Al3Cu2Y in P6/mmm by ML-DFT (r2SCAN) → interband part of Im ε(ω) at a photon energy of 1 eV 22
PtRhSb2 in P-3m1 by ML-DFT (r2SCAN) → interband part of Im ε(ω) at a photon energy of 1 eV 31
CaSb2Zn3 in Cmcm by ML-DFT (r2SCAN) → interband part of Im ε(ω) at a photon energy of 1 eV 7
Cd3Pd2 in Immm by ML-r2SCAN+rVV10 → interband part of Im ε(ω) at a photon energy of 1 eV 17
Co7SnAs2Li2 in I4/mmm by ML-DFT (r2SCAN) → interband part of Im ε(ω) at a photon energy of 1 eV 37
Au4ScLa5 in P1 by ML-DFT (r2SCAN) → interband part of Im ε(ω) at a photon energy of 1 eV 44
RhZr4C2 in Cmcm by ML-DFT (r2SCAN) → interband part of Im ε(ω) at a photon energy of 1 eV 39
Y2SrAs3 in Immm by ML-r2SCAN+rVV10 → interband part of Im ε(ω) at a photon energy of 1 eV 10
BiNb2Ta3 in C2/m by ML-DFT (r2SCAN) → interband part of Im ε(ω) at a photon energy of 1 eV 45
TiNb2 in Fd-3m by ML-DFT (r2SCAN) → interband part of Im ε(ω) at a photon energy of 1 eV 42
Sr2PdF in P4mm by ML-r2SCAN+rVV10 → interband part of Im ε(ω) at a photon energy of 1 eV 7
Pt2Ag3Ga4Ba6 in P1 by ML-DFT (r2SCAN) → interband part of Im ε(ω) at a photon energy of 1 eV 30
Pt3Pd6BaY2 in R-3m by ML-DFT (r2SCAN) → interband part of Im ε(ω) at a photon energy of 1 eV 38
Ba2Cu3Ag5 in P3m1 by ML-DFT (r2SCAN) → interband part of Im ε(ω) at a photon energy of 1 eV 30
ScCoGa4 in Cmcm by ML-DFT (r2SCAN) → interband part of Im ε(ω) at a photon energy of 1 eV 36
SnZnSr6 in I4/mmm by ML-DFT (r2SCAN) → interband part of Im ε(ω) at a photon energy of 1 eV 26